Values estimated by a neural network for materials that may not exist (not simulated directly).

ML-DFT (r2SCAN) gives CaZnBiF7 [P21/c] a conduction-band effective mass of 1.89 m₀.

an ML model of the study of adsorption in HSE06 (starting from r2SCAN+rVV10's structures) gives the (101) facet of AlPdSn [Pnma, orthorhombic] a CO adsorption energy (HSE06) of -0.57 eV.

ML-DFT (r2SCAN) gives CaAl2SiS6 [Cccm, orthorhombic] a modulus of elasticity in shear of 20.3 GPa.

ML-DD-RSH-CAM predicts that Cu on U's site in K2UO4 [I4/mmm] (remark: further charges may be stable) has a transition level ε(−/0) measured from the VBM of 2.67 eV.

ML-r2SCAN+rVV10 gives SrAs3 (strontium triarsenide) [C2/m, monoclinic] an estimated band gap E_g of 0.00 eV.

ML-RPBE gives the (10-10) facet of V9GeAs8 [P-6m2, hexagonal] a DFT (RPBE) adsorption energy for H* of -0.36 eV.

ML-DFT (r2SCAN) gives Ba2Sr2AlBi2PdO12 [P-1, triclinic] a m_h of 2.51 m₀.

ML-r2SCAN+U predicts that NiGa2O4 (nickel gallate) [I4_1/amd, tetragonal] (remark: without LO-TO splitting) has a highest optical phonon frequency at Γ of 712 cm-1.